CaZn3O4 (space group Pm-3n), (111) surface, from the bulk band edges / ML-r²SCAN / electron affinity 3.38 eV
Ca4(SH)(OH)7(0001) surface (space group P3m1, trigonal), from the bulk band edges / ML-HSE06 / electron affinity 0.19 eV
C22H20N2O3 (space group P1), (001) surface, from the bulk band edges / ML-r²SCAN / electron affinity 2.73 eV
Be2CdZnSe4(001) surface (space group I-42m, tetragonal), from the bulk band edges / ML-r2SCAN+rVV10 / electron affinity 3.02 eV
C10H12CuI4O4(010) surface (space group P21/c, monoclinic), from the bulk band edges / ML-r2SCAN+rVV10 / electron affinity 4.58 eV
CsF (space group Fm-3m), (110) surface, from the bulk band edges / ML-r²SCAN / electron affinity -0.21 eV
Zn3(PO4)2(001) surface (space group P21/c, monoclinic), from the bulk band edges / ML-r²SCAN / electron affinity 3.26 eV
SrMg2N2(0001) surface (space group P-3m1, trigonal), from the bulk band edges / ML-r2SCAN+rVV10 / electron affinity 0.86 eV